Predictions of a model fitted to DFT for known or invented materials:

Ag2In2B2P4O16(OH)2 in P21/c; ML-r2SCAN shifted to the HSE06 gap; Δn at 589 nm 0.0223
Cs2Cd2Se2S in C2/m, monoclinic; ML-r2SCAN+rVV10 shifted to the HSE06 gap; Δn at 589 nm 0.120
Ni3Sb2O8 in P-31m, trigonal; ML-r2SCAN+U shifted to the HSE06 gap; Δn at 589 nm 0.042
RbFeSbTe3 in P21/m; ML-r2SCAN+rVV10 shifted to the HSE06 gap; Δn at 589 nm 1.28